Within ML-r2SCAN, Ti₂CaBaO₆ (R3) is found to have a predicted minimum direct band gap of 3.00 eV.
Within ML-HSE06, Ca₅P₄ (Cmce) is found to have a predicted minimum direct band gap of 1.68 eV.
Within ML-r²SCAN+rVV10, Cu₂Ca₈Na₃Cs₃As₈ (P1̄) is found to have a predicted minimum direct band gap of 1.16 eV.
Within ML-HSE06, Lu2MnS4 (Fd-3m) is found to have a predicted minimum direct band gap of 2.66 eV.
Within ML-r2SCAN, La2Mg3Sc4O12 (Fd-3m) is found to have a predicted minimum direct band gap of 3.96 eV.
Within ML-r²SCAN+U, CoBaF₄ (I4/mcm) is found to have a predicted minimum direct band gap of 4.04 eV.
C₁₈H₂₀MnN₄O₈ (P1̄) was studied in ML-HSE06, where its predicted minimum direct band gap equals 2.85 eV.
Within ML-r²SCAN+rVV10, Ba2Sb7Se6S8 (P-1) is found to have a predicted minimum direct band gap of 1.07 eV.
Within ML-HSE06, Sn₆RbFrAs₆ (Cm) is found to have a predicted minimum direct band gap of 1.10 eV.
Within ML-HSE06, Np₃LiAg₂S₆ (C2/m) is found to have a predicted minimum direct band gap of 1.67 eV.
GeH₁₃C₂₀ClO₂ (P4₂/nnm) was studied in ML-HSE06, where its predicted minimum direct band gap equals 3.68 eV.
Cu₂Na₃KAs₂ (Pm) was studied in ML-r2SCAN, where its predicted minimum direct band gap equals 0.93 eV.
LiGdZnTe3 (Cmcm) was studied in ML-HSE06, where its predicted minimum direct band gap equals 1.83 eV.
Within ML-r²SCAN+rVV10, GaZnNaBr₄ (P2₁/m) is found to have a predicted minimum direct band gap of 3.77 eV.
Within ML-HSE06, H2SiO3 (C2/m) is found to have a predicted minimum direct band gap of 8.01 eV.
Within ML-HSE06, GaCr5S8 (C2/m) is found to have a predicted minimum direct band gap of 1.85 eV.
CaHf2O5 (Pmmn) was studied in ML-PBEsol, where its predicted minimum direct band gap equals 3.92 eV.
Within ML-r²SCAN+rVV10, BaSbO₂F (P2₁/m) is found to have a predicted minimum direct band gap of 3.30 eV.
Tl2MoBr6 (Fm-3m) was studied in ML-r²SCAN+U+rVV10, where its predicted minimum direct band gap equals 0.70 eV.
ZrYAsS₅ (P3̄m1) was studied in ML-HSE06, where its predicted minimum direct band gap equals 1.88 eV.
Within ML-HSE06, PdZnRb₂SeS₃ (Cm) is found to have a predicted minimum direct band gap of 1.56 eV.
Ti₁₆La₂Ba₁₃O₄₈ (R3m) was studied in ML-r²SCAN+U, where its predicted minimum direct band gap equals 2.87 eV.
Within ML-HSE06, SrSb₈Pb₇Br₇Cl (Imm2) is found to have a predicted minimum direct band gap of 0.85 eV.
Be₂Cd₂MgS₅ (Pna2₁) was studied in ML-r²SCAN+rVV10, where its predicted minimum direct band gap equals 3.06 eV.
C₃H₃MnAgO₆ (P1̄) was studied in ML-r²SCAN+U+rVV10, where its predicted minimum direct band gap equals 3.00 eV.
Within ML-GW (G₀W₀@r²SCAN), YBiS₃ (Fddd) is found to have a predicted minimum direct band gap of 2.49 eV.
Within ML-r²SCAN+U, MnNbSr₂O₆ (I4/m) is found to have a predicted minimum direct band gap of 1.12 eV.
Within ML-r²SCAN+rVV10, BiYSe3 (P21/m) is found to have a predicted minimum direct band gap of 1.73 eV.
K₂TeO₃ (C2) was studied in ML-r2SCAN, where its predicted minimum direct band gap equals 3.98 eV.
Within ML-r2SCAN, ScCu₉SiSnS₉ (P2₁/m) is found to have a predicted minimum direct band gap of 1.01 eV.
InBi₂Se₄I (Cmcm) was studied in ML-r²SCAN+rVV10, where its predicted minimum direct band gap equals 1.38 eV.
Within ML-r2SCAN, PrRbO₂ (R3̄m) (remark: 4f levels left out) is found to have a predicted minimum direct band gap of 3.96 eV.